Rough figures, taken from calculations and perturbed at random

| crystal | symmetry | system | functional | remark | result |
|---|---|---|---|---|---|
| α-Al<sub>2</sub>O<sub>3</sub> | R-3c | calcium-calcium pair (Ca<sub>Al</sub>–Ca<sub>Al</sub>) | approximate hybrid DFT (HSE06) | - | (-/2-) level relative to the valence band maximum 1.76 eV |
| ordered Hf<sub>0.5</sub>Zr<sub>0.5</sub>O<sub>2</sub> | Pc | lanthanum-scandium pair (La<sub>Zr</sub>–Sc<sub>Hf</sub>), ordered alloy | approximate hybrid DFT (HSE06) | the host may rearrange around La_Zr–Sc_Hf(+1) | (+/0) level relative to the valence band maximum 0.55 eV |